Bi2IrO7 (Cmmm, orthorhombic) / ML-r2SCAN+rVV10 / predicted band gap: 0.00 eV
Zr4Sc5 (C2/m, monoclinic), (010) face / ML-r²SCAN / work function: 3.50 eV